Surrogate-model predictions for materials that may not exist

[ML-r2SCAN] Bi2W2O9 (Pbcn), Bi and W on each other's sites, charge: 0: energy cost of swapping two nearby atoms = 2.98 eV
[ML-r2SCAN] cubic Sn-Zr-In compound Sn₂ZrIn (Fm-3m, no. 225), In_Sn–Sn_In double antisite, charge: 0: energy cost of swapping two nearby atoms = 0.10 eV
[ML-r2SCAN] Mg2Hf7O6 (C2/m), Mg and Hf on each other's sites, charge: 0: energy cost of swapping two nearby atoms = 1.50 eV
[ML-r2SCAN+rVV10] La6PtSb2 (P-62m), Sb and Pt on each other's sites, charge: 0: energy cost of swapping two nearby atoms = 0.71 eV
[ML-r2SCAN] monoclinic iridium titanium oxide (Ir₂Ti₇O₆) (C2/m, no. 12), Ir_Ti–Ti_Ir double antisite, charge: 0: energy cost of swapping two nearby atoms = 2.92 eV
[ML-r2SCAN] tetragonal zirconium iron boride (ZrFe₄B₄) (P4₂/nmc, no. 137), Fe_Zr–Zr_Fe double antisite, charge: 0: energy cost of swapping two nearby atoms = 3.50 eV
[ML-r2SCAN] tetragonal Ta-Ni-Al compound TaNi₂Al₃ (P4/mmm, no. 123), Ta_Al–Al_Ta double antisite, charge: 0: energy cost of swapping two nearby atoms = 1.48 eV
[ML-r2SCAN] monoclinic Zr-Fe-Co-Ni compound Zr₄Fe₆CoNi (Cm, no. 8), Zr_Ni–Ni_Zr double antisite, charge: 0: energy cost of swapping two nearby atoms = 1.12 eV
[ML-r2SCAN] LaMn2AsN (Cmcm), As and Mn on each other's sites, charge: 0: energy cost of swapping two nearby atoms = 4.01 eV
[ML-r2SCAN] tetragonal calcium iron germanide (CaFeGe) (P4/nmm, no. 129), Ca_Fe–Fe_Ca double antisite, charge: 0: energy cost of swapping two nearby atoms = 3.09 eV
[ML-r2SCAN+rVV10] rhombohedral palladium oxide (Pd₄O₃) (R-3m, no. 166), O_Pd–Pd_O double antisite, charge: 0: energy cost of swapping two nearby atoms = 4.54 eV
[ML-r2SCAN] tetragonal nickel aluminum germanide (Ni₅Al₄Ge) (P4/m, no. 83), Al_Ge–Ge_Al double antisite, charge: 0: energy cost of swapping two nearby atoms = -0.03 eV
[ML-r2SCAN] Zr5Si4 (Pnma), Si and Zr on each other's sites, charge: 0: energy cost of swapping two nearby atoms = 4.68 eV
[ML-r2SCAN] YAl2Ga2 (P-3m1), Al and Ga on each other's sites, charge: 0: energy cost of swapping two nearby atoms = 0.45 eV
[ML-r2SCAN] TaSi2 (P6222), Si and Ta on each other's sites, charge: 0: energy cost of swapping two nearby atoms = 4.89 eV
[ML-r2SCAN+U] monoclinic B1 Ni2 O10 P2 Sb1 (P2₁/m, no. 11), Sb_Ni–Ni_Sb double antisite, charge: 0: energy cost of swapping two nearby atoms = 2.61 eV
[ML-r2SCAN] monoclinic Cl1 O8 P1 Si2 Y4 (P2₁/m, no. 11), Y_Cl–Cl_Y double antisite, charge: 0: energy cost of swapping two nearby atoms = 6.37 eV
[ML-r2SCAN+U] tetragonal magnesium lanthanum oxide (MgLa₄O₈) (P-4c2, no. 116), Mg_La–La_Mg double antisite, charge: 0: energy cost of swapping two nearby atoms = 1.36 eV
[ML-r2SCAN] trigonal Bi2 Ca2 O12 Po3 Sr1 (P3, no. 143), Ca_Bi–Bi_Ca double antisite, charge: 0: energy cost of swapping two nearby atoms = 0.11 eV
[ML-r2SCAN] Sc5S7 (P-1), Sc and S on each other's sites, charge: 0: energy cost of swapping two nearby atoms = 7.44 eV
[ML-r2SCAN] Ti4CoPd (P4/mmm), Pd and Co on each other's sites, charge: 0: energy cost of swapping two nearby atoms = 0.11 eV
[ML-r2SCAN] orthorhombic beryllium hafnium oxide (Be₂HfO₄) (C222, no. 21), Hf_Be–Be_Hf double antisite, charge: 0: energy cost of swapping two nearby atoms = 2.58 eV
[ML-r2SCAN+rVV10] InV6Se8 (P-1), V and Se on each other's sites, charge: 0: energy cost of swapping two nearby atoms = 5.53 eV
[ML-r2SCAN] orthorhombic Y-Nb-Al-Cu compound Y₃NbAl₄Cu₈ (Cmmm, no. 65), Y_Al–Al_Y double antisite, charge: 0: energy cost of swapping two nearby atoms = 1.90 eV
[ML-r2SCAN] hexagonal hafnium arsenide (HfAs) (P6₃/mmc, no. 194), As_Hf–Hf_As double antisite, charge: 0: energy cost of swapping two nearby atoms = 6.86 eV
[ML-r2SCAN] rhombohedral dichromium carbide (Cr₂C) (R-3m, no. 166), C_Cr–Cr_C double antisite, charge: 0: energy cost of swapping two nearby atoms = 7.30 eV
[ML-r2SCAN+U] monoclinic C1 Fe1 Na1 O6 Te1 (P2₁, no. 4), C_Na–Na_C double antisite, charge: 0: energy cost of swapping two nearby atoms = 3.72 eV
[ML-r2SCAN+rVV10] cubic stannous sulfide (SnS) (Fm-3m, no. 225), S_Sn–Sn_S double antisite, charge: 0: energy cost of swapping two nearby atoms = 2.44 eV
[ML-r2SCAN] ε-Fe₅Al₈, Al_Fe–Fe_Al double antisite, charge: 0: energy cost of swapping two nearby atoms = 0.36 eV
[ML-r2SCAN] rhombohedral barium gallium nitride (Ba₆GaN) (R-3, no. 148), Ba_Ga–Ga_Ba double antisite, charge: 0: energy cost of swapping two nearby atoms = 1.73 eV
[ML-r2SCAN] tetragonal Hf-Mn-Ru compound Hf₃MnRu₂ (P4/mmm, no. 123), Hf_Mn–Mn_Hf double antisite, charge: 0: energy cost of swapping two nearby atoms = 1.40 eV
[ML-r2SCAN] sillenite-type Bi₁₂GeO₂₀, Bi_Ge–Ge_Bi double antisite, charge: 0: energy cost of swapping two nearby atoms = 1.74 eV